To the reader: each result here is what a machine-learned model estimates the named functional would give, not a calculation or measurement. Some random noise has been added.

The ML-r2SCAN functional places the solute segregation energy (energy with the dopant at its preferred interface site less that with it in the semiconductor) for interstitial Co placed at the CoSi2-on-Ge(111) interface (remark: an idealized interface) at -2.5 eV.
The predicted binding energy of the complex for neutral defects (energy cost of separating the pair) for a bismuth–carbon defect pair (Bi_Ga–C_Sb) in zinc-blende GaSb (F-43m, no. 216), using ML-HSE06, is 1.3 eV.
Property: binding energy (positive if they attract) (between neutral defects); system: the Ta_{i}-As_{Se} complex in cubic ZnSe; ML-HSE06 value: 2.96 eV.
The entry for the Pt(111)/corundum-structured In2O3(11-20) junction incorporating Cl at 9.8 atoms per nm² (remark: this method failed a lab check: a work of adhesion's change between two substrates) records the ML-r²SCAN+rVV10 work of adhesion (energy per area to part the interface into relaxed surfaces, leaving the impurity where the energy is lower) as about 0.3 J m⁻².
[ML-HSE06] The vacancy-dopant cluster binding energy (amount by which the neutral cluster lies below all its isolated neutral parts) for the Sb3V cluster in Ge is 4.3 eV.
The ML-r2SCAN number for the minimum segregation energy (interface minus semiconductor interior, at the most favourable site) of the Li_i defect at the interface that Si(111) forms with Ti5Sn3 (remark: an idealized interface) is -0.6 eV.
In the case of a vacancy of Zn next to Ag on Zn's site in zinc-blende ZnS (F-43m), the pair binding energy (neutral defects, energy cost of separating the pair) from ML-HSE06 is -0.03 eV.
With the ML-HSE06 functional, the E_bind (positive means attraction) for neutral defects for a complex of a Pd interstitial defect and substitutional Cd in diamond cubic silicon (Fd-3m, No. 227) works out to 1.72 eV.
Entry for the Cu(111)/B-terminated NbB2(0001) interface after the addition of N at a dose of 1.3e15 cm^-2 (remark: not checked against measurements): ML-r2SCAN relaxed work of separation (impurity left on the energetically preferred surface) = 0.1 J m⁻².
If you need the pair binding energy for neutral pair from neutral constituents (> 0 is attractive) for C_{Hf}-Zr_{i} in monoclinic HfO2, ML-HSE06 gives 4.7 eV.
The ML-HSE06 prediction for the pairing energy for neutral defects (positive if bound) of a calcium divacancy (V_Ca–V_Ca) in cubic CaF2 is -0.9 eV.
The ML-r2SCAN number for the interfacial segregation energy (energy at the preferred interface site, taking the semiconductor interior as zero) of Mo at an interstitial site at the plane of contact between LaGe and SiGe(001) (remark: an idealized interface) is about -1.7 eV.
With ML-HSE06, the binding energy E_b (neutral pair from neutral constituents, positive = bound) for a bromine-on-silicon substitution next to a rhenium-on-silicon substitution in zinc-blende Si0.5Ge0.5 (No. 216, an ordered alloy) is about 1.66 eV.
